## Ba(110) on LiTaO3(10−10) (lithium niobate structure)
ML-r2SCAN+rVV10 with HSE06 band edges results
barrier height Φ$_{Bn}$: 0.4 eV